Task: estimate the ML-HSE06+D3 result for NiZrTe$_2$ in I-42d, No. 122 (remark: without LO-TO splitting).
Answer: maximum zone-center phonon frequency (no LO-TO splitting) 230 cm-1

Q: What does ML-r2SCAN+rVV10 with HSE06 band edges give for magnesium (0001) on top of lithium tantalate (10−10) (lithium niobate structure)?
A: The Schottky barrier to the conduction band is 0.51 eV.

Q: What does ML-r²SCAN give for the point defect $\mathrm{V_{Zn}}^{0}$ in La$_2$Y$_2$ZnAu$_3$Sn$_4$ in P-3m1, No. 164 (Zn-rich conditions)?
A: The ΔE$_f$ is 0.73 eV.

Task: estimate the ML-r²SCAN result for amorphous Si61Y35B4 oxynitride with 35% N (remark: a learned potential made the glass).
Answer: static relative permittivity ε$_r$ 10.8